Output of a DFT surrogate for possibly hypothetical materials

[ML-r²SCAN+rVV10] In2SeS2 (R3m), (0001) surface: γ_surf = 0.1 J/m²
[ML-DD-RSH-CAM] SrZnAsF (P4/nmm), missing F atom (remark: further charges may be stable): ε(+/0) − E_v = 1.7 eV
[ML-HSE06] Y6GaSe4S (C2/m): predicted band gap E_g = 0.0 eV
[ML-r²SCAN] amorphous Si65Ni19H16 at 2.334 g/cm³ (remark: a learned potential made the glass): static dielectric constant ε_0 = 17
[ML-r²SCAN] ZrTcAsSn (F-43m): plasma frequency = 2.3 eV
[ML-r²SCAN] NbRhSb (Pnma), neutral Rh vacancy, Rh-rich: energy of formation = 1.1 eV
[ML-r²SCAN] melt-quenched amorphous W53Ni30B17 (remark: a learned potential made the glass): ΔE_form = 0.1 eV/atom
[ML-r²SCAN] SrNbVS6 (C2/m), (100)-oriented surface: valence band maximum below the vacuum level = 5.9 eV
[ML-r²SCAN] AlP(110) contacted by ScPd: interfacial energy per unit area (γ_int) = 0.2 J/m²
[ML-HSE06+SOC] Si0.875Ge0.125/Zn0.0625Cd0.9375S on Zn0.0625Cd0.9375S(001) (remark: this method failed a lab check): conduction-band offset (Zn0.0625Cd0.9375S minus Si0.875Ge0.125) = 0.0 eV
[ML-r²SCAN+U] LaCoO3 (Pnma): electron band mass = 1.4 m_e
[ML-r²SCAN] SrLaTaO4F2 (P-1): elastic shear modulus = 46 GPa